LaCoB<sub>5</sub>O<sub>10</sub> (No. 14) was studied in ML-r2SCAN+U and HSE06, where its electronic permittivity equals 3.16.